Calculated results with some random noise added

Within approximate HSE06, C occupying one N site and an empty N lattice site on neighbouring sites in 2H-AlN is found to have a binding energy (positive if they attract) (between neutral defects) of 3.25 eV.

The first-neighbour pair formed by a single Ti atom replacing Mg and B on the Mg sublattice in B1 MgO was studied in approximate HSE06 (remark: B_Mg–Ti_Mg(-3) can rearrange into a lower defect; B_Mg–Ti_Mg(-3) has rearranged away from the named sites; the host may rearrange around B_Mg–Ti_Mg(-3); some electrons of B_Mg–Ti_Mg(-3) may be the host's own; B_Mg–Ti_Mg can rearrange into a lower defect; some electrons of B_Mg(-2) may be the host's own), where its binding energy for B_Mg(-2) + Ti_Mg(0) + e⁻ → B_Mg–Ti_Mg(-3) equals 1.48 eV.

The As_Ge-As_Ge complex in rutile GeO2 in P42/mnm was studied in approximate HSE06 (remark: at or just beyond a band edge in HSE06), where its position of the 0/-2 level above the VBM equals 4.17 eV.

The first-neighbour pair formed by the Mg_Cu substitutional defect and Zn at a site normally held by Cu in cuprite Cu2O was studied in approximate HSE06 (remark: the host may rearrange around Mg_Cu–Zn_Cu(+1)), where its CBM-referenced depth of ε(+2/+1) equals 1.23 eV.

Within approximate HSE06, the Al_Si-Hf_Si pair in α-quartz SiO2 (remark: the host may rearrange around Al_Si–Hf_Si(+1)) is found to have a binding energy (positive if they attract) (Al_Si(+1) + Hf_Si(0) → Al_Si–Hf_Si(+1)) of 0.23 eV.

A complex of S on the Ge site and a vacancy on the Ge site in diamond-cubic Ge in Fd-3m was studied in approximate HSE06, where its stabilization energy of the pair in S_Ge(+1) + v_Ge(-1) → S_Ge–v_Ge(0) equals 2.72 eV.

Within approximate HSE06, Fe at a Ga site next to an In_Ga substitution in wurtzite GaN is found to have a ε(+1/0) referenced to the valence band edge of -0.37 eV.

Within approximate HSE06, a complex of Al at a Si site and Si substituting for C in 4H-SiC in P63mc (remark: Al_Si–Si_C(+4) may not be converged) is found to have a ε(+4/+1) above the valence band maximum of -0.22 eV.